Estimated by a model fitted to DFT

{"formula": "rutile SnO2", "case": "S at the O position paired with a F interstitial defect", "xc": "ML-hybrid DFT (HSE06)", "complex binding energy (neutral defects, > 0 is attractive) [eV]": 0.9}
{"formula": "α-quartz SiO2", "case": "Li at the Si position paired with a Cu interstitial defect", "xc": "ML-predicted hybrid DFT (HSE06)", "complex binding energy (Li_Si[0] + Cu_i[+1] → (Li_Si–Cu_i)[+1], > 0 is attractive) [eV]": 3.36}